Approximate values from a learned model for materials that may not exist (not first-principles results)

C7H6ClNS [P-1] was studied in ML-r²SCAN+rVV10, where its hole mass equals 6.5 m_e. amorphous Ge28Si5Te67 was studied in an ML model of a learned potential, where its density equals 5.15 g/cm³. cubic SrTiO₃(100) on cubic Cu₃TaS₄(100) was studied in ML-r²SCAN+rVV10 with HSE06 band edges, where its valence offset (film less substrate) equals -0.50 eV. Within ML-r²SCAN+rVV10, SnK₂Cs₃Sb₃ [P2₁/c] is found to have a formation energy of -0.60 eV per atom. the Al₀.₈₁₂₅In₀.₁₈₇₅As/In₀.₆₂₅Ga₀.₃₇₅As₀.₆₂₅P₀.₃₇₅ heterojunction, coherently strained to (110)-oriented InP was studied in ML-HSE06 + SOC (remark: this method failed a lab check), where its electron barrier from the first layer into the second equals -0.72 eV. Within ML-r2SCAN meta-GGA, a neutral Vac(N) center in Ti₄Zr₈C₉Se₂N [Immm] (N-rich conditions) is found to have a formation energy of 3.25 eV. TaPdBiO₆ [P312] was studied in ML-HSE06 hybrid DFT, where its predicted band gap equals 2.05 eV. Hf₂GeO₆ [I4₁/a] (evaluated at temperature T = 300 K) was studied in ML-r2SCAN meta-GGA, where its isotopically pure lattice thermal conductivity equals 7.0 W/(m K).